Surrogate-model predictions

cubic GaN(111)A/Si(111) interface by ML-predicted r2SCAN+rVV10 => work of separation W_sep 3.4 J m-2
LaPd₃(110)/CrB(010) interface by ML-predicted r2SCAN+rVV10 => work of separation W_sep 3.58 J m-2